Rough figures, taken from calculations and perturbed at random.

Applied to interstitial B (B_{i}) diffusion in ordered zinc-blende Si0.5Ge0.5 (1+ charge state), approximate HSE06 gives the migration barrier (in all three dimensions) as about 1.1 eV.
The approximate r2SCAN (VASP, relaxed, k points: 4) result for the shift of the electron barrier of B substituting for Si on the film side of the interface between Si and amorphous Ti0.50Si0.50 (sample 7, site 11, coordinated by 7 Ti and 2 Si) is -0.1 eV.
Note on interstitial Ar (Ar_{i}) diffusion in AlAs (neutral charge state): migration barrier (in all three dimensions) with approximate r²SCAN is 1.64 eV.
Entry for a complex of La-site Al and O-site N (AlLa–NO) in hexagonal La2O3 (#164): approximate HSE06 metastable transition level above valence band (+2/+1) = about 2.4 eV.
The approximate r2SCAN+rVV10 with HSE06 band edges prediction for the electron barrier of the ML BiOBr/RuAl(110) interface (remark: this method failed a lab check: a barrier's change between two contacts, against spectra) is about 0.0 eV.
Using approximate r2SCAN+rVV10 with HSE06 band edges, we find that the valence offset (film less substrate) for the RbSmO2(10-14)/InGaSb2(100) [zincblende (110)] interface (remark: 4f levels left out) is about -2.3 eV.
Approximate r²SCAN | Sn in place of Ge or Si at the interface of Ge on Si(001) (1.69×10¹⁴ per cm²) | energy relative to the main interface site (in place of Ge, in the interior of Ge) | about 0.0 eV
The table lists the approximate r2SCAN (VASP, relaxed) segregation energy from the bulk for B for Si in plane 3 (site 1, with 2 Ge and 2 Si as neighbours) at a contact of amorphous Ti0.50(Si,Ge)0.50 on Si0.5Ge0.5, sample 6 as about -0.43 eV.
As for interstitial B (B_{i}) diffusion in AlN (3+ charge state), the upper bound on the migration barrier (in all three dimensions) with approximate r²SCAN comes out at about 2.30 eV.
The binding energy (positive if they attract) (between neutral defects) obtained with approximate HSE06 for a complex of P-site N and P-site N (NP–NP) in GaP is -0.7 eV.
The approximate HSE06 functional places the transition level above valence band (-1/-3) for As on Si's site next to C on O's site in alpha-quartz SiO2 (P3221) (remark: As_Si–C_O(-3) has rearranged away from the named sites; the host may rearrange around As_Si–C_O(-3); As_Si–C_O(-3) may not be converged; As_Si–C_O can rearrange into a lower defect) at about 6.68 eV.
The energy relative to the main interface site (as an interstitial, in the interior of InP) for interstitial Cl at the In0.5Ga0.5As/InP(001) interface (1.43×10¹⁴ atoms/cm²) (remark: a nearly equal site gives another shift), according to approximate HSE06, is 0.56 eV.
Modelling the In0.25Ga0.75As/GaAs(001) heterojunction with an interfacial P_As defect (1.56×10¹⁴ atoms/cm²) with approximate HSE06, one finds that the segregation energy (from the interior of GaAs) is about 0.0 eV.
Note that the approximate r2SCAN+rVV10 work of separation for a film of Hf(0001) on YIr2(111) is 4.06 J/m².
